formula	space group	system	theory	remark	acceptor ionization energy (0/1−) [eV]
gallium oxide (Ga2O3)	C2/m, no. 12	N atom occupying an O lattice site	ML-PBE0	further charges may be stable	3.43
Ga3AlN4	P-43m	Zr on Al's site	ML-DD-RSH-CAM	further charges may be stable	4.51
Cd2TeSe	I-42d, no. 122	Li atom occupying a Cd lattice site	ML-HSE06	further charges may be stable	0.05
RbTbZnSe3	Cmcm, no. 63	Tb-on-Rb antisite	ML-r2SCAN+rVV10 with HSE06 band edges	further charges may be stable; 4f levels left out	2.71
IrF3	R-3c	interstitial H	ML-HSE06	further charges may be stable	2.15
Cd7P10	Fdd2, no. 43	Na atom occupying a Cd lattice site	ML-r2SCAN with HSE06 band edges	further charges may be stable	0.13
MgZnSe2	Cm, no. 8	Zn-on-Se antisite	ML-r2SCAN+rVV10 with HSE06 band edges	further charges may be stable	2.62
strontium hafnate (SrHfO3)	C2/c, no. 15	Li atom occupying a Sr lattice site	ML-HSE06	further charges may be stable	0.71
GaAl3Te4	P3m1	Si on Ga's site	ML-HSE06	further charges may be stable	1.13
zinc germanium arsenide (ZnGeAs2)	I-42d, no. 122	W atom occupying an As lattice site	ML-HSE06	further charges may be stable	0.49
Ba2Ga6O11	Pnnm	K on Ba's site	ML-HSE06	further charges may be stable	0.67
Zn3In2BSb3As2	Pmc21	Pt on Sb's site	ML-r2SCAN+rVV10 with HSE06 band edges	further charges may be stable	0.09
beta-tellurium trioxide	-	N atom occupying an O lattice site	ML-r2SCAN with HSE06 band edges	further charges may be stable	2.59
PKU-5 (Al4B6O15)	-	Be on Al's site	ML-DD-RSH-CAM	further charges may be stable	3.13
Li2YBiTe	R-3m	Mg on Li's site	ML-r2SCAN+rVV10 with HSE06 band edges	further charges may be stable	0.94
Cs2BeSiS4	I-42m, no. 121	Be-on-Si antisite	ML-r2SCAN with HSE06 band edges	further charges may be stable	1.44
Ca3VN3	Cmcm	Si on N's site	ML-r2SCAN with HSE06 band edges	further charges may be stable	1.00
MgAs2	I4122, no. 98	Si atom occupying an As lattice site	ML-r2SCAN with HSE06 band edges	further charges may be stable	0.61
AlF3	R-3c	interstitial H	ML-HSE06	further charges may be stable	7.62
LaTa3W3MoSe14	P-6	Ta vacancy	ML-DD-RSH-CAM	further charges may be stable	0.58
Zn4P6N12Se	I-43m, no. 217	interstitial N	ML-r2SCAN with HSE06 band edges	further charges may be stable	3.03
Sr3Ga2P4	C2/c, no. 15	C atom occupying a P lattice site	ML-HSE06	further charges may be stable	0.25
lanthanum oxyfluoride (LaOF)	R-3m, no. 166	Mg atom occupying a La lattice site	ML-r2SCAN with HSE06 band edges	further charges may be stable	1.34
gallium(II) sulfide (GaS)	P63/mmc, no. 194	Br atom occupying a S lattice site	ML-HSE06	further charges may be stable	1.92